Surrogate-model predictions

Q: What does estimated r2SCAN+rVV10 give for an AgMg(110) coating on Si-terminated La2SiO5(010) (remark: this method failed a lab check: a work of adhesion's change between two substrates)?
A: The interfacial work of separation is 0.83 J m-2.

Task: estimate the estimated r2SCAN+rVV10 result for MoB2(10-14) on Cr5B3(112).
Answer: interfacial work of separation 5.46 J m-2

Task: estimate the estimated r2SCAN+rVV10 result for hexagonal YSi2(11-20) on PtSb(10-11).
Answer: interfacial work of separation 2.34 J m-2

Q: What does estimated r2SCAN+rVV10 give for Mo3Ge(100) on WP2(010)?
A: The interfacial work of separation is 3.23 J m-2.